RbGaSeS [Cc] by ML-r2SCAN with spin–orbit coupling -> VB spin-splitting coefficient α 0.141 eV Å